Estimates from a network trained on simulations for materials that may not exist (not calculations)

When tetragonal MnCr2Ge4 [No. 123] is calculated with ML-r2SCAN, the elastic modulus is 157 GPa.
We ran ML-r²SCAN+rVV10 on triclinic Ca2Al2Au2P [No. 2] and found that its largest intraband plasma frequency is 4.7 eV.
When orthorhombic Ta5Rh6Al [No. 71] is calculated with ML-r2SCAN, the imaginary part of the dielectric function at 633 nm is 29.
We ran ML-r²SCAN+rVV10 on the monoclinic Cu2ZrSe3 (010) surface [No. 12] and found that its tensile surface stress τ averaged over in-plane directions is 0.1 N/m.
When C18H18BNbO [P-1] is calculated with ML-r²SCAN+rVV10 shifted to the HSE06 gap, the ideal solar cell efficiency η (thickness L = 0.5 μm, direct absorption) is 2 %.
When Pd6AlSn2 [P-62m] is calculated with ML-r2SCAN, the ε2 at 5 eV excluding the intraband (Drude) term is 6.5.
We ran ML-r2SCAN on trigonal Y4Cu3Rh [No. 164] and found that its average volume per atom is 21 Å³/atom.
When monoclinic Mg10Ni3O16 [No. 12] (evaluated at temperature T = 300 K) is calculated with ML-r²SCAN+U, the constant-volume heat capacity is 3.0 MJ/(m³ K).